Output of a DFT surrogate for known or invented materials (not calculations):

We ran ML-r2SCAN+rVV10 on Tl2Sc2SnS6 (#12) (300 K) and found that its lattice thermal conductivity without isotope scattering is 1.30 W/(m·K).